According to ML-r2SCAN meta-GGA, NaSi4AgO9 (P6_3/m) has a distance to the next conduction band of 1.51 eV.